At the ML-r2SCAN+rVV10 level, K2Ga2SiGe3Te4As3 (10-2) in P-1, triclinic shows a surface energy σ of 0.45 J m-2.
At the ML-r2SCAN+rVV10 level, amorphous Si0.81W0.19Ox (remark: a learned potential made the glass) shows a density ρ of 3.06 g/cm3.
According to ML-r2SCAN+rVV10, a Ru(0001)/Pd3Sn(111) stack (remark: this method failed a lab check) has a work of separation per unit area of 3.93 J m-2.
According to ML-r2SCAN, amorphous Si57Sr24Mg19 oxide (remark: a learned potential made the glass) has an estimated E_g including tail states of 4.35 eV.